Estimates, from a fitted model

Columns: ML-estimated ΔH_f [eV/atom]; ML-estimated Debye temperature θ_D [K]; ML-estimated volume per atom [Å³ per atom]; ML-estimated Young modulus [GPa]
TaAlB | -0.52 509 12.27 341
Ti-V compound TiV$_{2}$ | -0.04 293 15.28 82
TiTl3F7 | -2.6 167 18.07 28.2
sodium beryllium cobalt fluoride (Na$_{2}$BeCoF$_{7}$) | -2.9 391 12.31 55
Sr0.29Fe0.71O | -1.9 414 12.83 135
Cd-Bi compound CdBi | 0.01 119 30.1 35.5
K2PdI4 | -1.1 119 41.8 14.2
iridium oxide (Ir$_{5}$O$_{3}$) | -0.18 316 12.10 236
tungsten iodide (WI$_{5}$) | -0.15 103 37.0 19.0
DyNi4Sn | -0.44 309 14.58 143
NaGeNO | -1.2 481 13.18 120
Ni-Pb compound Ni$_{0.4}$Pb$_{1.6}$ (Pm-3m, no. 221) | 0.00 130 25.5 46.4
Co-Os compound CoOs | 0.05 431 12.43 399
KH$_{5}$P$_{2}$O$_{8}$ | -1.9 366 11.19 36.0
sodium aluminum tin hydride (NaAlSn$_{3}$H$_{16}$) | 0.12 261 13.03 22.7
CaRe2H8O12 | -1.5 283 11.58 34.5
CeMg2 | -0.12 244 28.0 47.8
manganese cobalt telluride (Mn$_{0.05}$Co$_{0.95}$Te$_{1.77}$) | -0.25 262 21.6 100
aluminum antimonide (AlSb$_{3}$) | -0.14 223 27.9 66
Co4C3 | 0.14 540 8.74 252
SiHgO$_{3}$ | -2.0 299 13.26 83
scandium phosphide (Sc$_{5}$P$_{3}$) | -1.4 459 18.88 146
calcium oxide (Ca$_{3}$O$_{4}$) | -2.9 549 13.71 146
rubidium calcium tantalum nitride (RbCa$_{3}$Ta$_{7}$N$_{14}$) | -1.3 424 13.05 254
Ca-Pd compound Ca$_{6}$Pd$_{23}$ (Fm-3m, no. 225) | -0.43 273 17.18 129
potassium titanium iron fluoride (K$_{2}$Ti$_{3}$FeF$_{17}$) | -3.3 319 14.78 47.2
AgAsS$_{3}$ | -0.13 183 21.7 26.8
calcium erbium oxide (CaEr$_{2}$O$_{4}$) (I4$_{1}$/amd, no. 141) | -3.7 406 13.75 168
Sc2Zn2O5 | -3.0 520 11.91 171
Ga$_{2}$GeO$_{5}$ (P-1, no. 2) | -2.2 534 10.92 194
GeBi$_{4}$Se$_{7}$ | -0.32 176 27.3 54
magnesium beryllium oxide (MgBeO$_{2}$) | -3.1 991 8.27 306